Machine-learning estimates, not calculations

Task: estimate the ML-r2SCAN+rVV10 result for Fm-3m Co2MnGa(110) on F-43m NbFeSb(110) (remark: this method failed a lab check: work of separation).
Answer: interfacial work of separation 4.22 J m⁻²

Q: What does ML-r2SCAN+rVV10 give for P4/nmm NdSF(001) on F-43m BeTe(100)?
A: The interfacial work of separation is 1.05 J m⁻².

Q: What does ML-r2SCAN+rVV10 give for a film of Pd4Se(110) (P-421c) on Ir2Si(001) (Pnma)?
A: The interfacial work of separation is 3.52 J m⁻².

Task: estimate the ML-r2SCAN+rVV10 result for Fd-3m YIr2(111) on Fm-3m HoS(100).
Answer: interfacial work of separation 2.2 J m⁻²

Task: estimate the ML-r2SCAN+rVV10 result for a film of NbAs(001) (I41md) on ZrO2(100) (P42/nmc) (remark: this method failed a lab check: work of separation).
Answer: interfacial work of separation 2.72 J m⁻²

Task: estimate the ML-r2SCAN+rVV10 result for a film of V3Sn(100) (Pm-3n) on Rb2Se(111) (Fm-3m) (remark: this method failed a lab check: work of separation).
Answer: interfacial work of separation 0.75 J m⁻²

Q: What does ML-r2SCAN+rVV10 give for Fm-3m Ni(100) on Fm-3m NdTe(100)?
A: The interfacial work of separation is 2.47 J m⁻².

Task: estimate the ML-r2SCAN+rVV10 result for a film of K2S3(010) (Cmc21) on TmN(100) (Fm-3m).
Answer: interfacial work of separation 0.62 J m⁻²